1. Fr₄HfS₄ in I4̄2m: ML-r2SCAN+rVV10 estimated band gap with SOC 3.0 eV
2. Ga₂SbO₄ in P4/nnc: ML-r2SCAN+rVV10 estimated Eg^dir 3.0 eV
3. ordered AgCd₀.₅Zn₁.₅GaS₄ in P1: ML-r2SCAN max. e31,f (clamped film) 0.27 C m⁻²
4. AgAlSiTe₄ in I4̄: ML-r2SCAN+rVV10 and r2SCAN largest longitudinal open-circuit electric field per unit uniaxial stress 22 mV m/N
5. C13H9BrFNAu in Cc: ML-r2SCAN+rVV10 shifted to the HSE06 gap long-wavelength refractive index 1.9
6. K₃YTa₂O₈ in P3̄m1: ML-r2SCAN r2SCAN gap without SOC 5.1 eV
7. Rb₂SeBr₄ in I4/mmm: ML-r2SCAN + SOC VB spin-splitting coefficient α 0.000 eV Å
8. Zr₂TaRu₃ in Pm3̄m: ML-r2SCAN Debye temp. (from avg. phonon frequency) 297 K